These calculated values have been blurred a little, so none is exact

Q: What does approximate HSE06 give for the Mg–F complex (Mg_In–F_i) in bixbyite In2O3 (remark: Mg_In–F_i(0) can rearrange into a lower defect; Mg_In–F_i can rearrange into a lower defect; F_i can rearrange into a lower defect)?
A: The binding energy (positive if they attract) (between neutral defects) is 0.41 eV.

Q: What does approximate HSE06 give for C on Si's site next to C on Si's site in alpha-quartz SiO2 (P3221) (remark: C_Si–C_Si(0) may not be converged)?
A: The transition level above valence band (+1/0) is 3.04 eV.